Estimates for ideal, clean interfaces

ML-estimated r²SCAN+rVV10 gives Cu₂ZnSiS₄(110) (Pmn2₁) with a BaAg₅(0001) (P6/mmm) overlayer (remark: this method failed a lab check: work of separation) an ideal work of separation of 0.93 J/m². ML-estimated r²SCAN+rVV10 predicts that Pmmn CuTe(001) on Pnnm Pd2B(110) has an ideal work of separation of 1.03 J/m². ML-estimated r²SCAN+rVV10 predicts that Mg₃Sb₂(0001) (P3̄m1) with an AlAs(111)A (F4̄3m) overlayer has an ideal work of separation of 1.1 J/m². ML-estimated r²SCAN+rVV10 predicts that P-62m TaN(10-10) on P63/mmc LiO(11-20) (remark: this method failed a lab check: work of separation) has an ideal work of separation of 5.95 J/m². ML-estimated r²SCAN+rVV10 gives BeO(0001)B (P6₃mc) with a CuAu₃(111) (Pm3̄m) overlayer (remark: this method failed a lab check: work of separation) an ideal work of separation of 0.83 J/m². ML-estimated r²SCAN+rVV10 gives P6222 NbGe2(10-10) on Pm-3m KTaO3(110) (remark: this method failed a lab check: work of separation) an ideal work of separation of 1.63 J/m². ML-estimated r²SCAN+rVV10 gives LaCuOS(001) (P4/nmm) with a LaRu₂(100) (Fd3̄m) overlayer (remark: this method failed a lab check: work of separation) an ideal work of separation of 3.05 J/m². ML-estimated r²SCAN+rVV10 gives P-421m BaTe3(100) on Cmc21 Cs2S3(110) an ideal work of separation of 0.42 J/m².